Rough figures, taken from calculations and perturbed at random

## 4H-SiC (P63mc), Cl on C's site next to interstitial F
approximate DFT-HSE06 results
transition level ε(1−/0) measured from the VBM: 3.01 eV

## hafnium oxide (HfO2) (Pca21, no. 29), N-Si pair (N_O–Si_Hf)
approximate DFT-HSE06 results
transition level ε(1+/3+) measured from the VBM: 2.04 eV

## α-quartz silica (P3221, no. 154), C-Zr pair (C_O–Zr_Si)
approximate DFT-HSE06 results
remark: C_O–Zr_Si(+4) has rearranged away from the named sites; C_O–Zr_Si(+4) may not be converged; C_O–Zr_Si(+3) has rearranged away from the named sites; C_O–Zr_Si(+3) may not be converged; the host may rearrange around C_O–Zr_Si(+4); a lower state of C_O–Zr_Si(+4) may be missing
transition level ε(3+/4+) measured from the VBM: 0.15 eV

## m-zirconia, F-vacancy pair (F_O–V_O)
approximate DFT-HSE06 results
transition level ε(2+/3+) measured from the VBM: 3.29 eV